Machine-learning estimates, not calculations

wurtzite AlN, complex of substitutional bromine on the nitrogen sublattice and yttrium at an aluminum site / estimated HSE06 (remark: shallow levels aren't counted) / +2/0 ionization level above the VBM 4.28 eV
monoclinic ZrO2, nearest-neighbor pair of W in place of one Zr atom and Re on the Zr site / ML-estimated HSE06 (remark: shallow levels aren't counted) / ε(+1/0) − E_V 3.69 eV
SiC (P63mc), interstitial Zn with charge +1, 4H / ML-estimated HSE06 / energy barrier for diffusion (excluding formation) 1.16 eV
rutile SnO2, one Mo atom in place of a host Sn atom next to a single Ti atom replacing Sn / estimated HSE06 / binding energy with pair and constituents neutral 0.14 eV
Cu2O (Pn-3m), W migration by the interstitial mechanism, cuprite, charge +4 / ML-r2SCAN / migration enthalpy 1.2 eV
c-In2O3, Sn on the In site beside a Fe_In substitution / surrogate HSE06 / energy gain upon Fe_In(-1) + Sn_In(+1) → Fe_In–Sn_In(0) 0.36 eV
α-Al2O3 (R-3c), Ca on Al's site next to Hf on Al's site / ML-predicted HSE06 (remark: shallow levels aren't counted) / ε(0/-1) measured down from the conduction band edge 0.92 eV
rock-salt MgO, Cd_Mg-Sr_Mg complex / ML-HSE06 / binding energy (positive if they attract) (Fermi level at mid-gap) 0.04 eV
c-BAs, complex of Be on the B site and an extra, interstitial Fe atom / ML-HSE06 / binding energy of the pair in charge state +1 1.4 eV
β-Si3N4 (P63/m), nearest-neighbor pair of a H_i interstitial and Sr replacing a Si atom / ML-estimated HSE06 / pair binding energy at total charge +1 1.36 eV
wurtzite GaN (P63mc), F on N's site next to interstitial Be / ML-predicted HSE06 / binding energy evaluated at the valence band's top -1.8 eV
monoclinic HfO2, titanium on the hafnium site next to an extra, interstitial copper atom / ML-HSE06 / binding energy of the complex formed via Ti_Hf(0) + Cu_i(+1) → Ti_Hf–Cu_i(+1) 0.41 eV
zinc-blende GaAs (F-43m), Mo_Ga-Sc_Ga complex / ML-HSE06 (remark: shallow levels aren't counted) / +2/+1 transition level relative to the CBM (downward) 1.16 eV
zircon (ZrSiO4), La on Si's site next to Ta on Zr's site / surrogate HSE06 / defect-pair binding energy for La_Si(+1) + Ta_Zr(+1) → La_Si–Ta_Zr(+2) 0.25 eV
silicon, iron atom at an interstitial site beside selenium substituting for silicon / estimated HSE06 / reaction energy gain for Se_Si(0) + Fe_i(0) → Se_Si–Fe_i(0) 0.57 eV
B4 ZnO, interstitial Ni atom and interstitial Cu on neighbouring sites / ML-HSE06 / binding energy (attraction positive) for Cu_i(+1) + Ni_i(+1) → Cu_i–Ni_i(+2) -0.29 eV